Approximate values from a learned model (not simulated directly).

- Ba2Sc3S6 [C2/m]: ML-r2SCAN+rVV10 states at the Fermi level 0.302 per eV per atom